Machine-learning estimates for materials that may not exist (not first-principles results):

Task: estimate the ML-HSE06 result for P_Ge in Ca₂Ge₃As₂P₄ (Cm, no. 8) (remark: further charges may be stable).
Answer: acceptor level (1−/0) above Ev 0.78 eV